# Learned estimates of DFT results for materials that may not exist (not calculations)

* Nb2SiTe (R3m), (01-18) surface: ML-r²SCAN surface energy 1.1 J/m²
* rhombohedral FrPbI$_3$(10$\bar{1}$1) slab (R$\bar{3}$c): ML-r²SCAN+rVV10 surface energy 0.2 J/m²